Estimates for ideal, clean interfaces

Compound  Functional  Remark  Work of separation [J/m²]
PtSn₂(110) (Fm3̄m)/La₂Zr₂O₇(110) (Fd3̄m) interface  ML-estimated r2SCAN+rVV10  this method failed a lab check: work of separation  0.6
Ba₂ZrO₄(110) (I4/mmm)/K₂Pt(110) (Fm3̄m) interface  ML-estimated r2SCAN+rVV10  -  0.7
F-43m NiMnSb(110) on Pnma CoB(001)  ML-estimated r2SCAN+rVV10  -  3.1
ThSe(100) (Fm3̄m)/BeSe(100) (F4̄3m) interface  ML-estimated r2SCAN+rVV10  this method failed a lab check: work of separation  0.7
CuInSe₂(110) (I4̄2d)/CaWO₄(112) (I4₁/a) interface  ML-estimated r2SCAN+rVV10  -  0.4
Hf₃Ge₂(100) (P4/mbm)/RuIn₃(001) (P4₂/mnm) interface  ML-estimated r2SCAN+rVV10  this method failed a lab check: work of separation  2.8
ScB₂(101̄1) (P6/mmm)/FeAl₃Si₂(110) (Pbcn) interface  ML-estimated r2SCAN+rVV10  -  2.9
Ag(111) (Fm3̄m)/RuAl(110) (Pm3̄m) interface  ML-estimated r2SCAN+rVV10  -  2.7
TiAl₃(101) (I4/mmm)/CaO₂H₂(0001) (P3̄m1) interface  ML-estimated r2SCAN+rVV10  this method failed a lab check: work of separation  0.7
Co₂Si(100) (Pnma)/V₃Sb(110) (Pm3̄n) interface  ML-estimated r2SCAN+rVV10  -  5.9
Tm(0001) (P6₃/mmc)/NdGa₂(101̄1) (P6/mmm) interface  ML-estimated r2SCAN+rVV10  -  2.6
SrTe(100) (Fm3̄m)/PtS(110) (P4₂/mmc) interface  ML-estimated r2SCAN+rVV10  -  1.1
C2/m Al2O3(100) on C2/m NiPS3(001)  ML-estimated r2SCAN+rVV10  -  0.4
VP(101̄0) (P6₃/mmc)/RbLaO₂(0001) (R3̄m) interface  ML-estimated r2SCAN+rVV10  this method failed a lab check: work of separation  0.4
Ge(110) (Fd3̄m)/SrCl₂(110) (Fm3̄m) interface  ML-estimated r2SCAN+rVV10  -  0.4
MoB(001) (I4₁/amd)/V₃S(100) (I4̄2m) interface  ML-estimated r2SCAN+rVV10  -  3.8
TiAl₃(112) (I4/mmm)/Sr₂Si(001) (Pnma) interface  ML-estimated r2SCAN+rVV10  this method failed a lab check: work of separation  1.4
TmIn₃(110) (Pm3̄m)/TiO₂(110) (P4₂/mnm) interface  ML-estimated r2SCAN+rVV10  this method failed a lab check: work of separation  1.6
MoO₂(101̄) (P2₁/c)/Pt(100) (Fm3̄m) interface  ML-estimated r2SCAN+rVV10  -  2
Nb₂GaC(0001) (P6₃/mmc)/BiGaO₃(001) (Pcca) interface  ML-estimated r2SCAN+rVV10  this method failed a lab check: work of separation  2.5
Sr₃SiO(100) (Pnma)/InGaAs₂(100) (P4̄m2) [zincblende (110)] interface  ML-estimated r2SCAN+rVV10  -  1
MoC(101̄0) (P6̄m2)/CaSnO₃(0001) (R3̄) interface  ML-estimated r2SCAN+rVV10  this method failed a lab check: work of separation  0.7
Si₂N₂O(100) (Cmc2₁)/NaNO₃(101̄1) (R3̄c) interface  ML-estimated r2SCAN+rVV10  -  1.6
Mo₅Si₃(100) (I4/mcm)/BaSe(100) (Fm3̄m) interface  ML-estimated r2SCAN+rVV10  this method failed a lab check: work of separation  1.1
PtSn(101̄1) (P6₃/mmc)/K₂PtS₂(011) (Immm) interface  ML-estimated r2SCAN+rVV10  this method failed a lab check: work of separation  0.9
Fd-3m Ag2MoO4(110) on Fm-3m CaF2(110)  ML-estimated r2SCAN+rVV10  -  0.6
NdOCl(001) (P4/nmm)/Ge(111) (Fd3̄m) interface  ML-estimated r2SCAN+rVV10  -  0.4
HgIn(101̄4) (R3̄m)/NbN(101̄0) (P6̄m2) interface  ML-estimated r2SCAN+rVV10  -  1
Tl(0001) (P6₃/mmc)/Ba₂CaWO₆(110) (I4/m) interface  ML-estimated r2SCAN+rVV10  this method failed a lab check: work of separation  0.6
P-3m1 TiTe2(0001) on R-3m RbLaSe2(11-20)  ML-estimated r2SCAN+rVV10  this method failed a lab check: work of separation  0.4
P6/mmm MgB2(10-10) on P4/mbm KAlF4(102)  ML-estimated r2SCAN+rVV10  this method failed a lab check: work of separation  0.6
Cu(111) (Fm3̄m)/MgH₂(100) (P4₂/mnm) interface  ML-estimated r2SCAN+rVV10  this method failed a lab check: work of separation  1.7